Li6Ta2O7 (P-1, #2) / ML-r2SCAN / hole effective mass mp*: 1.38 m₀
Lu6WO12 (R-3, #148), H_i defect / ML-HSE06 (remark: further charges may be stable) / transition level ε(+1/0) measured from the VBM: 3.37 eV
ZnSnSbAs (I212121, #24) / ML-HSE06 / predicted energy gap: 0.32 eV
CsScO(CO3) (P-62m, #189) / ML-r²SCAN+rVV10 (remark: without LO-TO splitting) / highest optical phonon frequency at Γ: 1561 cm^-1
Mg8(NH2)3(OH)2F11 (Pm, #6), (101) surface plane / ML-r2SCAN / surface formation energy: 0.58 J/m2
Cu2ZnO4 (I41/amd, #141) / ML-HSE06 / optical permittivity ε_opt: 5.72
LaNbGe (I41md, #109), neutral V_Nb defect, niobium-rich environment / ML-r2SCAN / defect formation enthalpy ΔHf: 1.02 eV
VRh2 (Immm, #71), (110) surface plane / ML-RPBE / hydrogen adsorption energy calculated with the RPBE functional: -0.54 eV
PuIn5 (Cmmm, #65) / ML-r2SCAN / rigidity modulus: 20.1 GPa
In(101) on Mo2N(001) (anti-anatase structure) / ML-r²SCAN+rVV10 (remark: this method failed a lab check) / ideal work of separation: 2.07 J/m2
Rb5Na3Li2Cr5F25 (C2/c, #15) / ML-HSE06 / predicted energy gap: 5.28 eV
NaLi2SF (P3m1, #156) / ML-r²SCAN+rVV10 / CBM effective mass: 0.44 m₀
Cr10H14NiO12 (C2/c, #15) / ML-HSE06 / predicted energy gap: 2.59 eV
BaMg2Se3 (C2/m, #12) / ML-r²SCAN, quasi-harmonic to first order / mean linear thermal expansion coefficient at room temperature from r2SCAN: 18.0 ×10⁻⁶ K⁻¹
PdCdGa (I4/mmm, #139), (114) surface plane / ML-r2SCAN / surface formation energy: 0.89 J/m2
KNbO3/BaxPb1−xHfO3 (x = 0.5) interface grown on CaZr0.5Sn0.5O3(001) / an ML model of a dielectric-dependent hybrid+SOC (remark: this method failed a lab check) / conduction band offset Ec(second layer) − Ec(first layer): 1.55 eV
cubic AlSb(110) on a tetragonal ZnSnSb2(101) substrate, lattice match 3 / ML-r²SCAN+rVV10 (remark: this method failed a lab check) / ideal work of separation: 0.77 J/m2
BaYIO6 (P312) / ML-r2SCAN / E_f: -2.10 eV atom⁻¹
NaMnO4 (Pnma), (001) surface, from the bulk band edges / ML-HSE06 / IP: 8.95 eV
Mg2TiO3 (P-1, #2), (-213) surface plane / ML-r2SCAN / IP: 1.97 eV
AlxGa1−xN (x = 0.5)/In0.25Al0.6875Ga0.0625N interface grown on GaN(10−10) / ML-HSE06+SOC (remark: this method failed a lab check) / conduction band offset Ec(second layer) − Ec(first layer): -0.50 eV
Sb2Se2S (2L) / ML-r²SCAN+rVV10 (remark: this method failed a lab check) / W_sep: 0.297 J/m2
LiY4AlSi2 (I4/mcm, #140), (301) surface plane / ML-r2SCAN / workfunction: 3.16 eV
Si0.46875Ge0.53125/Si0.34375Ge0.65625 on Si(001) / ML-HSE06+SOC (remark: this method failed a lab check) / conduction band offset Ec(second layer) − Ec(first layer): 0.05 eV